crystal, space group, case, method, remark, charge-state transition level (0/+) referenced to the VBM [eV]
K3Y2Bi4Ir3S9, "Fdd2, no. 43", La dopant on an Y site, ML-hybrid DFT (HSE06), further charges may be stable, 0.04
Y3ScO6, "Cmc21, no. 36", Zr dopant on a Sc site, ML-r²SCAN with HSE06 band edges, further charges may be stable, 4.49
Bi2Se2S, "R3m, no. 160", Cu dopant on a Bi site, ML-r²SCAN+rVV10 with HSE06 band edges, further charges may be stable, 0.21
GaAs, P63mc, Ni on Ga's site, ML-hybrid DFT (HSE06), further charges may be stable, 0.01
SrRu2Te5, "P-1, no. 2", Sr vacancy, ML-r²SCAN with HSE06 band edges, further charges may be stable, 0.11
GeSiON2, Cm, O vacancy, ML-DD-RSH-CAM, further charges may be stable, 2.28
Sr2GaNbO6, "I4/m, no. 87", F dopant on an O site, ML-r²SCAN with HSE06 band edges, further charges may be stable, 4.07
Y7V8AsO32, I-4, V on As's site, ML-r²SCAN with HSE06 band edges, further charges may be stable, 1.79
Li4P2S6, "P-3m1, no. 164", N dopant on a S site, ML-hybrid DFT (HSE06), further charges may be stable, 0.39
CaF2, "Fm-3m, no. 225", La dopant on a Ca site, ML-hybrid DFT (HSE06), further charges may be stable, 8.41
AgTaO3, "Pm-3m, no. 221", Au dopant on a Ta site, ML-r²SCAN with HSE06 band edges, further charges may be stable, 0.74
Pa3Rh3Sb4, "I-43d, no. 220", Se dopant on a Sb site, ML-DD-RSH-CAM, further charges may be stable, 0.58
HfO2, "Pca21, no. 29", Nb dopant on a Hf site, ML-r²SCAN with HSE06 band edges, further charges may be stable, 3.70
SrSi7N10, "Pc, no. 7", Si-on-N antisite, ML-hybrid DFT (HSE06), further charges may be stable, 2.28
Mg3BeTe4, "P-43m, no. 215", native Te interstitial, ML-hybrid DFT (HSE06), further charges may be stable, 0.47
Ba3SiO5, "I4/mcm, no. 140", B dopant on an O site, ML-r²SCAN with HSE06 band edges, further charges may be stable, 1.71
CaGa2O4, "P21/c, no. 14", Pm dopant on a Ca site, ML-DD-RSH-CAM, further charges may be stable; 4f levels left out, 6.55
Na5Mg5I2O12, "C2, no. 5", native O interstitial, ML-hybrid DFT (HSE06), further charges may be stable, 0.51
ScN, "Fm-3m, no. 225", Zr dopant on a Sc site, ML-r²SCAN with HSE06 band edges, further charges may be stable, 0.88
BaSe3, P-421m, F on Se's site, ML-DD-RSH-CAM, further charges may be stable, 0.51
Cd4ZnS5, "R3m, no. 160", In dopant on a Cd site, ML-r²SCAN with HSE06 band edges, further charges may be stable, 2.15
antifluorite Mg2C, -, Ni in an interstitial position, ML-hybrid DFT (HSE06), further charges may be stable, 1.10
Rb2Mn3Se4, "Fddd, no. 70", Cl dopant on a Se site, ML-r²SCAN+rVV10 with HSE06 band edges, further charges may be stable, 2.10
ordered inverse spinel Zn2SnO4, "P4122, no. 91", Sn-on-Zn antisite, ML-r²SCAN with HSE06 band edges, further charges may be stable, 3.27